ML-r2SCAN with HSE06 band edges predicts that diamond(001) with a gadolinium disilicide overlayer (remark: this method failed a lab check; 4f levels left out) has a Schottky barrier Φn of 4.39 eV.
ML-r2SCAN with HSE06 band edges predicts that Mg on Sc's site in Sc2O2S (space group P63/mmc) (in the growth that favours it most) (remark: further charges may be stable) has a ΔHf (EF = E_VBM + Eg/2) of 0.19 eV.
ML-DFT-r2SCAN predicts that Ir2RuLa6 (space group P21/c, No. 14) has a formation energy per atom of -0.54 eV atom⁻¹.
an ML model of a learned potential gives amorphous Ti38Al37S25 oxide a mass density (ρ) of 3.23 g/cm³.